Estimated by a model fitted to DFT

Mn occupying one Zr site paired with the Be_Zr substitutional defect at nearest-neighbour distance in monoclinic ZrO2 was studied in estimated HSE06, where its energy lowering upon pairing, Be_Zr(0) + Mn_Zr(+1) → Be_Zr–Mn_Zr(+1) equals 0.82 eV.
Within estimated r2SCAN, Ca migration by the vacancy mechanism in BAs in F-43m (zinc-blende, on B's site, paired with a vacancy of B, charge -2) is found to have a diffusion barrier of 3.77 eV.
Ca on B's site next to interstitial F in bulk hexagonal BN was studied in ML-HSE06 (remark: shallow levels aren't counted), where its -1/-2 charge-state transition energy above the VBM equals 3.7 eV.
Within estimated HSE06, a single Fe atom replacing Al as a nearest neighbour of one Ti atom in place of a host Al atom in alpha-Al2O3 in R-3c is found to have a neutral complex dissociation energy of 0.62 eV.
C on Ga's site next to interstitial Ga in β-Ga2O3 was studied in ML-HSE06, where its energy lowering upon pairing, C_Ga(+1) + Ga_i(+1) + 2 e⁻ → C_Ga–Ga_i(0) equals 3.3 eV.
An extra, interstitial C atom beside a missing O atom in wurtzite ZnO was studied in ML-HSE06 (remark: shallow levels aren't counted), where its transition level above valence band (+4/+2) equals 0.1 eV.
Within estimated HSE06, In on Si's site next to interstitial Mn in silicon (remark: shallow levels aren't counted) is found to have a +1/0 level relative to the VBM of 0.84 eV.
Within estimated HSE06, Li in place of one Zr atom next to a vacant Zr site in zircon, ZrSiO4 is found to have a neutral-state association energy of 1.67 eV.
Within ML-estimated r2SCAN, Co migration by the interstitial mechanism in Sc2O3 in Ia-3 (bixbyite, charge +1) is found to have a migration energy of 1.36 eV.
The B_Ga-F_i pair in In0.5Ga0.5As, with In and Ga in alternate (001) planes (the real alloy is mostly random) was studied in estimated HSE06, where its pair binding energy (B_Ga(0) + F_i(+1) → B_Ga–F_i(+1)) equals 0.28 eV.
Na on the Cu site paired with Te at an O site in cuprite Cu2O was studied in ML-predicted HSE06 (remark: shallow levels aren't counted), where its transition level for +2/+1 relative to the VBM equals 0.34 eV.
An O interstitial beside Na in place of one In atom in cubic In2O3 was studied in ML-estimated HSE06 (remark: shallow levels aren't counted), where its transition level below conduction band (-1/-2) equals 0.39 eV.
The H_i defect directly beside Ru at a site normally held by C in 4H-SiC in P63mc was studied in ML-predicted HSE06, where its pair binding energy (Ru_C(+1) + H_i(-1) → Ru_C–H_i(0)) equals 1.68 eV.
Within estimated HSE06, B on Be's site next to Sc on Be's site in wurtzite BeO in P63mc (remark: shallow levels aren't counted) is found to have a transition level for +2/0 relative to the VBM of 6.15 eV.
Within estimated HSE06, Mo on Ga's site next to Ti on Ga's site in zinc-blende GaAs in F-43m is found to have an energy gain upon Mo_Ga(+1) + Ti_Ga(+1) → Mo_Ga–Ti_Ga(+2) of -0.16 eV.
Within ML-predicted HSE06, one F atom in place of a host N atom as a nearest neighbour of the W_Ga substitutional defect in wurtzite GaN in P63mc (remark: shallow levels aren't counted) is found to have a +1/0 level relative to the VBM of 2.87 eV.
Na at a site normally held by Si with one Zn atom in place of a host Si atom as its nearest neighbour in β-Si3N4 was studied in surrogate HSE06, where its binding energy of the -5 complex equals -2.43 eV.
A complex of Ca on the Al site and a Nb atom occupying an Al site in wurtzite AlN was studied in surrogate HSE06, where its defect-pair binding energy for Ca_Al(-1) + Nb_Al(0) → Ca_Al–Nb_Al(-1) equals 0.18 eV.
B on Ge's site next to interstitial C in zinc-blende SiGe in F-43m (an ordered alloy) was studied in estimated HSE06 (remark: shallow levels aren't counted), where its thermodynamic charge transition level (0/-1) from the valence band equals 0.64 eV.
The first-neighbour pair formed by the Y vacancy and C occupying one O site in bixbyite Y2O3 was studied in ML-estimated HSE06, where its binding energy (positive if they attract) (C_O(+6) + v_Y(-3) → C_O–v_Y(+3)) equals 5.74 eV.
Within ML-HSE06, a N_i interstitial beside Al replacing a Hf atom in m-HfO2 is found to have a charge-conserving binding energy for Al_Hf(-1) + N_i(+1) → Al_Hf–N_i(0) of 1.38 eV.
Within ML-estimated HSE06, S at a site normally held by Sb and a single Si atom replacing Sb on neighbouring sites in zinc-blende GaSb in F-43m is found to have a binding energy for all-neutral constituents of 0.94 eV.
Within ML-HSE06, Ga substituting for Mo adjacent to a single Sn atom replacing Mo in bulk 2H-MoS2 is found to have a pair binding energy (Ga_Mo(-1) + Sn_Mo(0) → Ga_Mo–Sn_Mo(-1)) of 0.26 eV.
Within ML-HSE06, substitutional Zn on the Hf site immediately neighbouring Zn substituting for Hf in HfZrO4 in Pc (an ordered alloy) (remark: shallow levels aren't counted) is found to have a +1/0 ionization level above the VBM of 0.43 eV.